Estimates from a network trained on simulations for real and hypothetical materials (not first-principles results).

Formula & Symmetry & Theory & E_g^dir − E_g (DD-r2SCANH) [eV] \\
\hline
AlGeSeSi & P-3m1 & ML-DD-r2SCANH with spin-orbit coupling & 0.39 \\